These calculated values have been blurred a little, so none is exact.

Based on approximate r2SCAN meta-GGA, the pairing energy ((C_{B}-Si_{B}) (q = +1) formed from C_{B} (q = +1) + Si_{B} (q = 0), > 0 is attractive) for a pair made of C incorporated on the B sublattice and Si incorporated on the B sublattice (CB–SiB) in h-BN (P63/mmc) is estimated at about 0.07 eV.
In approximate HSE06 hybrid DFT, the pairing energy (neutral pair from neutral constituents, > 0 is attractive) associated with a pair made of Al incorporated on the Ga sublattice and Mg incorporated on the Ga sublattice (AlGa–MgGa) in beta-Ga2O3 is about 0.47 eV.
The binding energy between a solute atom and a vacancy (positive if favourable) obtained with approximate r2SCAN meta-GGA for diffusion of the Cr_{Ta}-V_{Ta} complex in Ta (Im-3m, bcc) is 0.24 eV.
According to approximate r2SCAN meta-GGA, the grain boundary segregation energy per defect for a Σ9(114) grain boundary in Mo with O in hole 3 and O for its roomy atom and O for its tight atom equals about -1.56 eV.
The approximate r2SCAN meta-GGA data give the energy change on moving the impurity from the main interface site to the As site in the bulk of GaAs for N incorporated on the As sublattice at the AlAs-on-GaAs(001) interface (1.56 × 10¹⁴ atoms per square centimeter) as about 1.26 eV.
The table lists the approximate HSE06+SOC change in electron barrier height (ΔΦB,n) for Ga_Si at the a-Ti0.50(Si,Ge)0.50/Si0.5Ge0.5 contact (sample 17, plane 3, site 1, neighbours: 3 Ge, 1 Si) as 0.59 eV.
If approximate HSE06 hybrid DFT is used for a pair made of S incorporated on the As sublattice and Zn incorporated on the Ga sublattice (SAs–ZnGa) in zinc-blende GaAs (F-43m), the resulting pairing energy (neutral pair from neutral constituents, > 0 is attractive) is about 2.0 eV.
For reference, the approximate r2SCAN meta-GGA E_seg (relative to bulk In0.5Al0.5As) for Bi replacing As or P at the interface of In0.5Al0.5As grown on InP(001) (0.72 × 10¹⁴ atoms per square centimeter) is about -0.16 eV.
The valence band discontinuity ΔEv (positive if higher in Ba3In2O6) that approximate r²SCAN+rVV10 with HSE06 band edges assigns to Ba3In2O6(001) (I4/mmm) grown on InSe(0001) (R3m) is about 0.6 eV.
